Read every value below as a machine-learned estimate of what the stated method would give, not as a calculation or measurement. Some random noise has been added.

For the E$_{bind}$ (neutral pair from neutral constituents, positive means attraction) for Sc on Ge's site next to Sr on Si's site in zinc-blende SiGe (F-43m, an ordered alloy), the estimated HSE06 value is about 2.69 eV.
Based on estimated HSE06, the capture energy (drop in energy on adding one neutral interstitial to the neutral cluster) for one Cu atom in an interstitial position attached to a dopant-vacancy complex of composition N4V in diamond-cubic germanium (Fd-3m) is estimated at 1.2 eV.
For Li on Si's site next to interstitial vanadium in diamond cubic Si (Fd-3m), we find the estimated HSE06 binding energy for neutral defects (positive if bound) to be 2.90 eV.
In this work, the incremental binding energy (separate cluster and interstitial minus the combined complex, all neutral) for the BeV cluster in diamond cubic Si (Fd-3m) with an extra Ag atom between lattice sites attached at the estimated HSE06 level is about 4.18 eV.
Using estimated r2SCAN, we find that the relaxed work of adhesion for Tl(0001) on MgB2(10-11) (aluminium diboride structure) with 13.6 F atoms per square nanometre trapped beneath the film (remark: not checked against measurements) is about 0.19 J m⁻².
